Surrogate-model predictions

crystal	system	theory	binding energy associated with Ga_S(0) + Sn_W(-2) → Ga_S–Sn_W(-2) [eV]
bulk 2H-WS2	Ga_S-Sn_W complex	ML-estimated HSE06	0.36